Calculated results with some random noise added

1. HfO2 [Pca21], Mn atom at an interstitial site with charge +3, polar orthorhombic, unpaired electrons: 4: approximate r2SCAN (remark: r2SCAN's barrier changed by +0.44 eV from the smaller supercell to the larger, so it may not be converged in the cell's size) rate-limiting migration barrier (along [0 0 1]) 2.39 eV